Approximate values: calculated results with some random noise added.

Modelling Al_Ge or Al_Si at the Si$_{0.5}$Ge$_{0.5}$/Si(001) interface (1.69×10¹⁴/cm²) (remark: the alloy is an ordered stand-in) with approximate HSE06, one finds that the bulk-to-interface segregation energy ΔE$_{seg}$ (Si$_{0.5}$Ge$_{0.5}$ bulk reference) is about 0.08 eV.
What does approximate r2SCAN give for the interfacial segregation energy (Ge bulk reference) of Br as an interstitial at the interface of Ge on Si(110) (1.59×10¹⁴ per cm²) (remark: another sort of site lies lower)? 0.0 eV.
The approximate HSE06 result for the interfacial segregation energy (Si bulk reference) of substitutional Be on Ge or Si sites at the Ge/Si(110) interface (1.59×10¹⁴/cm²) is about -1.19 eV.
When C_Ge or C_Si at the Si$_{0.5}$Ge$_{0.5}$/Si(111) interface (1.95×10¹⁴/cm²) (remark: the alloy is an ordered stand-in) is treated with approximate r2SCAN, the bulk-to-interface segregation energy ΔE$_{seg}$ (Si$_{0.5}$Ge$_{0.5}$ bulk reference) is about -0.12 eV.
In the case of Cd in place of Ga or In at the interface of In0.25Ga0.75N on GaN(0001) (2.85×10¹⁴ per cm²) (remark: a nearly equal site gives another shift), the bulk-to-interface segregation energy ΔE$_{seg}$ (GaN bulk reference) from approximate r2SCAN is -0.2 eV.
We consider B in place of Ge or Si at the interface of Si0.75Ge0.25 on Si(110) (0.6×10¹⁴ per cm²) (remark: the alloy is an ordered stand-in), for which the approximate r2SCAN bulk-to-interface segregation energy ΔE$_{seg}$ (Si$_{0.75}$Ge$_{0.25}$ bulk reference) is 0.0 eV.
What does approximate r2SCAN give for the bulk-to-interface segregation energy ΔE$_{seg}$ (Si$_{0.75}$Ge$_{0.25}$ bulk reference) of Li_i at the Si$_{0.75}$Ge$_{0.25}$/Si(110) heterointerface (0.6×10¹⁴/cm²) (remark: the alloy is an ordered stand-in)? 0.03 eV.
Going by approximate r2SCAN, the bulk-to-interface segregation energy ΔE$_{seg}$ (Si$_{0.5}$Ge$_{0.5}$ bulk reference) for Tl_Ge or Tl_Si at the Si$_{0.5}$Ge$_{0.5}$/Ge(001) heterointerface (0.78×10¹⁴/cm²) (remark: the alloy is an ordered stand-in) should be about -0.1 eV.
Property: bulk-to-interface segregation energy ΔE$_{seg}$ (In$_{0.5}$Al$_{0.5}$As bulk reference); system: Sc substituting for Al, Ga or In at the In$_{0.5}$Al$_{0.5}$As/In$_{0.5}$Ga$_{0.5}$As(001) interface (1.44×10¹⁴/cm²); approximate r2SCAN value: about -0.07 eV.
Checked the approximate HSE06 bulk-to-interface segregation energy ΔE$_{seg}$ (Si$_{0.5}$Ge$_{0.5}$ bulk reference) for Li_i at the Si$_{0.5}$Ge$_{0.5}$/Si(110) heterointerface (1.19×10¹⁴/cm²) (remark: the alloy is an ordered stand-in) and got 0.0 eV.
The bulk-to-interface segregation energy ΔE$_{seg}$ (Si$_{0.5}$Ge$_{0.5}$ bulk reference) for Pb in place of Ge or Si at the interface of Si0.5Ge0.5 on Ge(001) (1.55×10¹⁴ per cm²) (remark: the alloy is an ordered stand-in), according to approximate HSE06, is about -0.09 eV.
Our approximate r2SCAN estimate of the bulk-to-interface segregation energy ΔE$_{seg}$ (Si$_{0.5}$Ge$_{0.5}$ bulk reference) for Cl_i at the Si$_{0.5}$Ge$_{0.5}$/Si(110) heterointerface (0.6×10¹⁴/cm²) (remark: the alloy is an ordered stand-in) is 0.0 eV.
Estimated bulk-to-interface segregation energy ΔE$_{seg}$ (In$_{0.5}$Ga$_{0.5}$As bulk reference) for an interstitial fluorine atom at the interface of In$_{0.5}$Ga$_{0.5}$As grown on (001)-oriented InP (1.43×10¹⁴/cm²) (approximate HSE06): -0.1 eV.
Going by approximate r2SCAN, the bulk-to-interface segregation energy ΔE$_{seg}$ (Si$_{0.5}$Ge$_{0.5}$ bulk reference) for F as an interstitial at the interface of Si0.5Ge0.5 on Si(110) (1.19×10¹⁴ per cm²) (remark: the alloy is an ordered stand-in) should be 0.08 eV.
Within approximate r2SCAN, the bulk-to-interface segregation energy ΔE$_{seg}$ (InP bulk reference) for interfacial Sn occupying Ga or In lattice sites in the In$_{0.5}$Ga$_{0.5}$As/InP(001) heterostructure (1.43×10¹⁴/cm²) comes to about -0.17 eV.
Modelling Al in place of Ge or Si at the interface of Si0.5Ge0.5 on Ge(001) (1.55×10¹⁴ per cm²) (remark: the alloy is an ordered stand-in) with approximate HSE06, one finds that the interfacial segregation energy (Ge bulk reference) is about 0.17 eV.
Approximate HSE06 bulk-to-interface segregation energy ΔE$_{seg}$ (GaAs bulk reference) for interfacial In occupying Al or Ga lattice sites in the Al$_{0.5}$Ga$_{0.5}$As/GaAs(001) heterostructure (1.56×10¹⁴/cm²): about -0.07 eV.
Method: approximate HSE06; property: bulk-to-interface segregation energy ΔE$_{seg}$ (AlN bulk reference); structure: interfacial Zn occupying Al or Ga lattice sites in the AlN/GaN(0001) heterostructure (2.85×10¹⁴/cm²); value: about -0.2 eV.
